Predictions of a model fitted to DFT

[ML-r2SCAN+rVV10] P63/mmc Ti(10-10) on Fm-3m Co2MnAl(110) (remark: this method failed a lab check): ideal work of separation (W_sep) = 4.64 J m-2